Estimated by a model fitted to DFT

With ML-estimated DFT-HSE06, we obtain for the N-Ta pair (Nᵢ–Ta_{Ga}) in GaN an association energy for Ta_{Ga}[2+] + Nᵢ[0] → (Ta_{Ga}-Nᵢ)[2+] (positive means attraction) of 0.75 eV. Calculations on the Mg-Mg pair (Mg_{Al}–Mg_{Al}) in theta-Al₂O₃ with ML-DFT-HSE06 (remark: shallow levels aren't counted) yield a (+/0) thermodynamic transition level above the valence band edge of 0.22 eV. With ML-predicted DFT-HSE06, we obtain for the P-Ga pair (P_{Zr}–Ga_{Hf}) in ordered Hf₀.₅Zr₀.₅O₂ (space group Pc) (an ordered alloy) an association energy for Ga_{Hf}[-] + P_{Zr}[3-] → (Ga_{Hf}-P_{Zr})[4-] (positive means attraction) of 0.03 eV. With ML-estimated DFT-HSE06, we obtain for Ca on W's site next to Zr on W's site in 2H-WSe2 (space group P63/mmc) an association energy for Fermi energy at mid-gap (positive means attraction) of 0.13 eV. Calculations on the Na-N pair (Na_{Si}–N_{O}) in α-quartz SiO₂ with ML-estimated DFT-HSE06 yield an association energy for N_{O}[-] + Na_{Si}[2-] → (N_{O}-Na_{Si})[3-] (positive means attraction) of -0.41 eV. Calculations on C on Zr's site next to Si on Zr's site in monoclinic ZrO2 (space group P21/c) with surrogate DFT-HSE06 (remark: shallow levels aren't counted) yield a (+/0) thermodynamic transition level above the valence band edge of 0.95 eV. With ML-estimated DFT-HSE06, we obtain for the N-La pair (Nᵢ–La_{Hf}) in m-HfO₂ an association energy for La_{Hf}[-] + Nᵢ[2+] → (La_{Hf}-Nᵢ)[+] (positive means attraction) of 0.92 eV. Calculations on W migration by the interstitial mechanism in SiC (space group F-43m) (3C, charge +3) with estimated DFT-r2SCAN yield a migration barrier of 2.25 eV. Calculations on the vacancy-Br pair (V_{Ga}–Br_{O}) in monoclinic Ga₂O₃ with estimated DFT-HSE06 (remark: shallow levels aren't counted) yield a (-/2-) thermodynamic transition level below the conduction band edge of 2 eV. With ML-estimated DFT-HSE06, we obtain for Cd on Ce's site next to Y on Ce's site in ceria (CeO2) (space group Fm-3m) (remark: shallow levels aren't counted) a (-/3-) thermodynamic transition level above the valence band edge of 1.24 eV. Calculations on interstitial Mn (Mnᵢ) diffusion in ZnO (+1 charge state) with surrogate DFT-r2SCAN yield a migration barrier of 0.72 eV. With ML-predicted DFT-HSE06, we obtain for the N-F pair (Nᵢ–F_{O}) in rutile SnO₂ an association energy for F_{O}[+] + Nᵢ[+] → (F_{O}-Nᵢ)[2+] (positive means attraction) of -0.24 eV. Calculations on In on La's site next to Y on La's site in hexagonal La2O3 (space group P-3m1) with ML-predicted DFT-HSE06 (remark: shallow levels aren't counted) yield a (+/0) thermodynamic transition level above the valence band edge of 0.54 eV. With ML-predicted DFT-r2SCAN, we obtain for diffusion of C-site Br via C vacancies in C (space group Fd3̄m) (diamond-cubic, -1 charge state) a migration barrier of 8.16 eV. Calculations on the Na-Fe pair (Naᵢ–Feᵢ) in h-BN with ML-DFT-HSE06 (remark: shallow levels aren't counted) yield a (0/-) thermodynamic transition level below the conduction band edge of 1.38 eV. With estimated DFT-HSE06, we obtain for Sc on Hf's site next to Si on Hf's site in HfSiO4 (space group I41/amd) an association energy for Sc_{Hf}[-] + Si_{Hf}[2-] → (Sc_{Hf}-Si_{Hf})[3-] (positive means attraction) of -0.45 eV. With ML-DFT-r2SCAN, we obtain for diffusion of Al-site P via Al vacancies in AlN (-1 charge state) a migration barrier of 3.66 eV. With ML-predicted DFT-r2SCAN, we obtain for diffusion of Si-site Br via Si vacancies in Si (+1 charge state) a migration barrier of 1.98 eV. With estimated DFT-HSE06, we obtain for the Mn-La pair (Mnᵢ–La_{Ga}) in GaAs an association energy for La_{Ga}[0] + Mnᵢ[0] → (La_{Ga}-Mnᵢ)[0] (positive means attraction) of 0.16 eV. Calculations on the H-Lu pair (Hᵢ–Lu_{Si}) in beta-Si₃N₄ with surrogate DFT-HSE06 (remark: shallow levels aren't counted) yield a (+/0) thermodynamic transition level above the valence band edge of 0.1 eV. With ML-predicted DFT-HSE06, we obtain for the F-Ti pair (Fᵢ–Ti_{Mo}) in 2H-MoS₂ (space group P6₃/mmc) an association energy for neutral pair from neutral constituents (positive means attraction) of 0.4 eV. Calculations on diffusion of Zn-site Hf via Zn vacancies in ZnSe (neutral) with ML-DFT-r2SCAN yield a migration barrier of 1.6 eV. With estimated DFT-HSE06, we obtain for the Li-Cl pair (Liᵢ–Cl_{O}) in MgO an association energy for Cl_{O}[+] + Liᵢ[+] → (Cl_{O}-Liᵢ)[2+] (positive means attraction) of -0.35 eV.